ML-r²SCAN gives BaCu4Sn2 (#139) an estimated band gap Eg of 0.00 eV.

ML-HSE gives the hydrogen interstitial (H_i) in AgMg2GaS4 (#121) (remark: further charges may be stable) a (+1/0) donor level above the valence band of 2.28 eV.

ML-r²SCAN predicts that the CaMnSn(0 0 1) surface (#129) (from the bulk band edges) has an IP of 2.59 eV.

ML-r²SCAN predicts that the La5Ga2Sn3Rh10(1 0 2) surface (#58) has a workfunction of 3.36 eV.

ML-HSE predicts that the Sr2BeSb2(1 0 0) surface (#62) (from the bulk band edges) has an IP of 3.20 eV.

ML-r²SCAN predicts that Al2GaNi2GeRu2 (#202) has a plasma frequency of 4.58 eV.

ML-HSE gives a magnesium substitutional on sodium (Mg_Na) in Na4SiO4 (sodium orthosilicate) (#114) (remark: further charges may be stable) a (+1/0) donor level above the valence band of 4.93 eV.

ML-r²SCAN predicts that an amorphous SiO2/HfO2 gate stack with 3.6×10¹⁴ cations/cm² in its 50% Ti–50% Po oxide dipole layer (remark: a learned potential made the glass; this method failed a lab check; the HfO2 is largely crystalline) has a ΔVt of -0.729 V.

ML-r²SCAN gives MgZnSi5N8 (#98) a static dielectric constant ε0 of 9.3.

ML-r2SCAN+rVV10 gives amorphous 58.7Al2O3·34.7HfO2·6.6Nb2O5 (remark: a learned potential made the glass) a mass density ρm of 5.03 g/cm3.

ML-r2SCAN+rVV10 predicts that the C6H8ClNO(0 1 0) surface (#14) has an IP of 5.89 eV.

ML-r2SCAN+U predicts that Ni3HfO5 (P1) (remark: without LO-TO splitting) has a maximum zone-center phonon frequency (no LO-TO splitting) of 676 cm^-1.

ML-HSE06 + spin-orbit coupling predicts that the AlSb0.0625As0.9375/In0.0625Al0.9375As0.9375Sb0.0625 heterojunction, (001) orientation, at the in-plane lattice constant of AlAs0.625Sb0.375 (remark: this method failed a lab check) has a band offset CBM(In0.0625Al0.9375As0.9375Sb0.0625) − CBM(AlAs0.9375Sb0.0625) of 0.06 eV.

ML-r2SCANh predicts that Be2Zn2TeS3 (#5) (remark: without LO-TO splitting) has a maximum zone-center phonon frequency (no LO-TO splitting) of 541 cm^-1.

ML-r²SCAN gives Sr2Ga2Se5 (#33) an αV/3 at 300 K of 14.7 10⁻⁶/K.

ML-r²SCAN gives Er3Pt3Cr4 (I-43d) a formation energy of -0.62 eV atom⁻¹.